# Predictions of a model fitted to DFT for real and hypothetical materials (not simulated directly)

ML-DFT-r2SCAN run on YSm3O6 (space group Ibca), neutral O vacancy, O-rich finished: energy of formation = 6.82 eV
ML-DFT-r2SCAN run on CdZn₁₅Be₁₆Te₃₂(1 0 0) slab (space group I4̄m2, No. 119) finished: γ_surf = 0.39 J m⁻²